Read every value below as a machine-learned estimate of what the stated method would give, not as a calculation or measurement. Some random noise has been added.

With exchange and correlation described by surrogate r2SCAN, the segregation energy (best interface site versus semiconductor bulk, negative values favour pile-up) for an extra Ag atom between lattice sites at the Ge(111) face beneath a layer of In (remark: an idealized interface) is -2.6 eV.
Note on an extra Na atom between lattice sites at the buried interface of ZrSi2-covered Si(110) (remark: an idealized interface): segregation energy (final minus initial energy as the dopant leaves the semiconductor interior for the best interface site) with surrogate r2SCAN is about -2.1 eV.
Evaluating the interfacial dopant segregation energy for Al on the Si sublattice where amorphous In0.9P0.1O1.6 meets Si(001) (remark: an idealized interface; a learned potential made the glass) with surrogate r2SCAN gives -0.95 eV.
Method: surrogate r2SCAN; property: segregation energy; structure: S at a site normally held by Si located at the Si(111)/Zr5Ge3 boundary (remark: an idealized interface); value: -2.08 eV.
Surrogate r2SCAN predicts the interfacial segregation energy (energy at the preferred interface site, taking the semiconductor interior as zero) for an extra Na atom between lattice sites at the boundary between Si(001) and a film of amorphous Y2O3 (remark: an idealized interface; a learned potential made the glass) to be -2.3 eV.
In surrogate r2SCAN, the bulk-to-interface transfer energy (dopant energy at the best interface site minus that in the semiconductor) associated with interstitial Ta at the FeB4/SiGe(001) interface (remark: an idealized interface) is -3.6 eV.
For a single Mn interstitial at the buried interface of Pd3Sn (relaxed from COD 9004160)-covered SiGe(001) (remark: an idealized interface), we find the surrogate r2SCAN segregation energy (final minus initial energy as the dopant leaves the semiconductor interior for the best interface site) to be -2.0 eV.
Our surrogate r2SCAN estimate of the dopant segregation energy (positive if the dopant prefers the semiconductor interior to every interface site) for Sc on Ge(111) with the W interstitial at the interface (remark: an idealized interface) is about -3.08 eV.
Note on Cr at an interstitial site located at the Si(111)/HfRh boundary (remark: an idealized interface): interface segregation energy (lowest-energy interface site minus semiconductor bulk site) with surrogate r2SCAN is about -2.3 eV.
The interfacial dopant segregation energy obtained with surrogate r2SCAN for a substitutional Se atom at the Hf3Si2/Si(111) interface (remark: an idealized interface) is -2.25 eV.
Method: surrogate r2SCAN; property: segregation energy (minimum dopant energy over interface sites minus its energy within the semiconductor); structure: a single F interstitial at the interface that Si(001) forms with amorphous CaO (remark: an idealized interface; a learned potential made the glass); value: -1.67 eV.
For In occupying one Si site at the amorphous Zr0.9Al0.1O1.95/Si(001) interface (remark: an idealized interface; a learned potential made the glass), the surrogate r2SCAN segregation energy (negative when the best interface site is more stable than a site inside the semiconductor) is -0.1 eV.
Evaluating the dopant segregation energy (best interface site relative to the semiconductor interior, negative if the interface is preferred) for interstitial Cu where NbNi3 meets Si(111) (remark: an idealized interface) with surrogate r2SCAN gives -1.35 eV.
With the surrogate r2SCAN functional, the segregation energy (dopant energy at the best interface site minus that inside the semiconductor) for an interface between YAs and SiGe(001) containing one O atom in an interstitial position (remark: an idealized interface) works out to -1.4 eV.
Note on a single Sc interstitial at the interface of SiGe(001) with an overlayer of TiSi (FeB type) (remark: an idealized interface): segregation energy (negative when the best interface site is more stable than a site inside the semiconductor) with surrogate r2SCAN is -2.5 eV.
For one Be atom in place of a host Si atom sitting between the Ti2Pd3 (relaxed from COD 1522188) film and the SiGe(110) surface (remark: an idealized interface), the segregation energy expected from surrogate r2SCAN is -1.0 eV.
In this work, the segregation energy per dopant atom for interstitial Cl at the buried interface of PtGe-covered Si(001) (remark: an idealized interface) at the surrogate r2SCAN level is about -1.7 eV.
